Estimated by a model fitted to DFT

Task: estimate the surrogate HSE result for a pair made of Pt replacing Si and the N interstitial in 4H-silicon carbide (P6$_3$mc, #186) (remark: shallow levels aren't counted).
Answer: charge-state transition level (2-/-) referenced to the VBM 2.52 eV

Q: What does ML-HSE give for a pair made of B replacing Hf and the Cu interstitial in monoclinic hafnium oxide (P2$_1$/c, #14) (remark: shallow levels aren't counted)?
A: The charge-state transition level (0/+) referenced to the VBM is 2.81 eV.

Task: estimate the ML-predicted HSE result for a pair made of Ge replacing Si and P replacing Si in α-quartz silica (remark: shallow levels aren't counted).
Answer: charge-state transition level (-/+) referenced to the VBM 5.52 eV

Task: estimate the surrogate HSE result for Al on Ga's site next to interstitial Mn in beta-Ga2O3 (C2/m) (remark: shallow levels aren't counted).
Answer: charge-state transition level (+/2+) referenced to the VBM 2.65 eV

Task: estimate the ML-estimated HSE result for a pair made of C replacing Al and S replacing O in corundum (alumina) (remark: shallow levels aren't counted).
Answer: charge-state transition level (5-/3-) referenced to the VBM 7.41 eV